Crystal, Space group, Functional, Effective mass of holes [m_0]
Na3Mg2WO6, C2/m, ML-r2SCAN+U, 16.7
Fr2KScF6, Fm-3m, ML-r²SCAN, 13.0